Machine-learning estimates, not calculations

crystal, functional, remark, work of separation [J/m^2]
tetragonal Li2CN2 (101) on top of monoclinic Ta2O5 (100), estimated r2SCAN+rVV10, -, 1
cubic LaTe (100) on top of anti-K2NiF4-type Ca4P2O (001), estimated r2SCAN+rVV10, this method failed a lab check: work of separation, 1.2
P63/mmc Ti(10-10) on Fm-3m HoTe(100), estimated r2SCAN+rVV10, -, 2.2
Fm-3m NiSi2(110) on I4/mcm AgAuF4(110), estimated r2SCAN+rVV10, this method failed a lab check: work of separation, 1.9
tetragonal NbP (103) on top of oP10-CrB4 (100), estimated r2SCAN+rVV10, -, 3.7
orthorhombic perovskite SrNbO3 (010) on top of cubic ScS (100), estimated r2SCAN+rVV10, -, 1.7
cubic GaSb (110) on top of half-Heusler YNiSb (110), estimated r2SCAN+rVV10, -, 1.9
I4/mmm In(001) on P42/mnm SnO2(100), estimated r2SCAN+rVV10, this method failed a lab check: work of separation, 1
P41212 Ti5Si4(001) on Pm-3m HoRh(110), estimated r2SCAN+rVV10, -, 3
monoclinic CuAl (11-2) on top of cubic LaPb3 (110), estimated r2SCAN+rVV10, -, 1.8
P63/mmc Er(0001) on P63/mmc WS2(0001), estimated r2SCAN+rVV10, this method failed a lab check: work of separation, 1.6
MgCu2-type HfMo2 (100) on top of cubic Ir (110), estimated r2SCAN+rVV10, -, 6.5
β-TeO3 (0001) on top of ε-ZnO2H2 (010), estimated r2SCAN+rVV10, -, 1.6
cubic SrTl (111) on top of fcc Cu (100), estimated r2SCAN+rVV10, -, 1.9
tetragonal NbRu (110) on top of cubic perovskite RbCaF3 (100), estimated r2SCAN+rVV10, this method failed a lab check: work of separation, 1.2
orthorhombic Ti9Se2 (100) on top of CrSi2-type NbGe2 (10-10), estimated r2SCAN+rVV10, -, 3.9
cubic NbC (100) on top of MgCu2-type YPt2 (111), estimated r2SCAN+rVV10, -, 2.6
orthorhombic ZrGe2 (010) on top of B3 BeTe (110), estimated r2SCAN+rVV10, this method failed a lab check: work of separation, 1.1
monoclinic Nb2Se (001) on top of orthorhombic NiGe (001), estimated r2SCAN+rVV10, -, 1.3
CsCl-type PrMg (110) on top of tetragonal Cr5B3 (101), estimated r2SCAN+rVV10, -, 3.5
Al-terminated 312 MAX-structured Ti3AlC2 (0001)–Ni (111) interface, estimated r2SCAN+rVV10, "this method has passed no lab check, and failed one on pairs that react", 4.4
cubic LaB6 (111) on top of cubic LuMg (111), estimated r2SCAN+rVV10, -, 2
Cmcm ZrSi2(001) on Fm-3m LaMg3(110), estimated r2SCAN+rVV10, -, 2.2
monoclinic Ir4Si5 (001) on top of orthorhombic CrB (010), estimated r2SCAN+rVV10, -, 4.6